Properties predicted by machine learning for possibly hypothetical materials (not simulated directly)

When Ga₇LaN₈ in No. 8 is calculated with ML-DFT-r2SCAN, the hole Fröhlich coupling constant is 1.93.
We ran ML-DFT-r2SCAN on CaAl₂O₄ in No. 74 and found that its average LO phonon energy is 81.8 meV.
We ran ML-r2SCAN+rVV10 on Ba₂OSe in No. 63 and found that its hole effective mass along the c axis is 1.14 m₀.
We ran ML-r2SCAN+rVV10, against HSE06's band edges on Ag on Zn's site in MgZnTe2 in P-4m2 and found that its deepest defect level measured from the nearest band edge is 0.54 eV.
We ran ML-DFT-r2SCAN on CsAsTeO₆ in No. 149 and found that its conduction-band effective mass along c is 0.91 m₀.
We ran ML-DFT-r2SCAN on Pd6GaBi in P4/mmm and found that its speed of sound (transverse waves) is 2.01 km s⁻¹.
We ran ML-DFT-HSE06 on Ag2MgGeS4 in Pna21 and found that its below-bandgap Fresnel reflectance is 0.152.
When InAl₂As₃ in No. 9 is calculated with ML-r2SCAN+rVV10, the energy offset of the second conduction band from the first is 0.12 eV.